Estimated by a model fitted to DFT

SrZnF4 (112) grown on SrSb2O6 (10-11) | ML-r2SCAN+rVV10 | W_sep: 1.37 J m⁻²